PdBi₂/1L-MoSe₂ was studied in ML-r2SCAN+rVV10 with HSE06 band edges (remark: this method failed a lab check), where its electron barrier height equals 0.39 eV. Within ML-r2SCAN+rVV10, a-As₄S₅₀Te₄₆ (remark: a learned potential made the glass) is found to have a density of 4.21 g/cc. Interstitial H in SnWO4 (space group P21/c) (in the growth that favours it most) was studied in ML-r2SCAN with HSE06 band edges (remark: further charges may be stable), where its defect formation energy E^f for a mid-gap Fermi level equals 0.53 eV. CuIrLaGe₂ (space group I4̄m2, No. 119) was studied in ML-DFT-PBEsol, where its E_form equals -0.62 eV atom⁻¹.